Approximate values: calculated results with some random noise added.

The table lists the approximate HSE06 complex binding energy for neutral pair from neutral constituents (energy released on pairing) for a vacancy–indium defect pair (V_Ga–In_Ga) in GaAs (remark: In_Ga–v_Ga can rearrange into a lower defect; v_Ga can rearrange into a lower defect) as about -0.61 eV.
We report the approximate r2SCAN highest transition state energy for dopant hopping for migration of the As_Si–V_Si pair in NiSi (No. 62, orthorhombic) as 1.26 eV.
The approximate r2SCAN (VASP, relaxed, force limit: 0.01) functional places the dopant segregation energy referenced to the bulk for selenium replacing silicon at site 3 (surrounded by 4 Ti and 2 Si) in atomic plane 1 of sample 14 of an amorphous Ti0.50Si0.50 contact on silicon at -1.60 eV.
For a Σ13(134) iridium grain boundary with F substituted at the spacious site, N substituted at the compressed site and one C atom in interstitial void 3, the segregation energy normalized by the number of defects expected from approximate r2SCAN (Ansatz, on a learned potential's structure, grain ang: 13, mesh ang: 32, relaxed ang: 9) is -1.36 eV.
For the Gibbs energy of GB segregation of palladium in rhodium at 450 K, approximate r2SCAN yields -0.09 eV.
Property: complex binding energy for (Hf_Al-N_O)^{-1} from Hf_Al^{0} + N_O^{-1} (energy released on pairing); system: Hf on Al's site next to N on O's site in α-Al2O3 (R-3c); approximate HSE06 value: about 0.5 eV.
